ML estimates for known or invented materials (not calculations):

Compound & Symmetry & Case & Method & Result \\
\hline
(2 0 1)-oriented EuTa$_3$O$_9$ surface & C2/m & - & ML-r2SCAN & estimated surface bandgap E$_g$ 0.29 eV \\
In0.25Al0.1875Ga0.5625As/In0.4375Al0.5625As on GaAs(001) & - & - & ML-HSE06 with spin–orbit coupling & estimated band gap E$_g$ of the first layer 1.28 eV \\
AcSPt$_2$Cu$_2$ & P$\bar{3}$m1 & - & ML-r2SCAN & absorption cross section per unit volume of a small sphere in water from 400 to 700 nm 14.7 μm²/μm³ \\
LaRh$_4$Al$_3$ & R$\bar{3}$m & - & ML-r2SCAN & formation energy E$_f$ calculated with spin–orbit coupling (SOC) -0.96 eV/atom \\
Ac$_2$O$_2$(O$_2$) & Immm & - & ML-HSE06 & bandgap calculated with spin–orbit coupling (SOC) 4.52 eV \\
Ti$_4$ZnFe$_3$ & Pmmm & - & ML-r2SCAN & imaginary part of the interband dielectric function at 1 eV 28.0 \\
Ba2CaCuGa2F14 & C2/c & at 300 K & ML-r2SCAN & lattice heat conductivity 1.24 W/m-K \\
Nb$_2$CuAgPd$_4$ & P4mm & - & ML-r2SCAN & R at the reflectance dip 51.9 % \\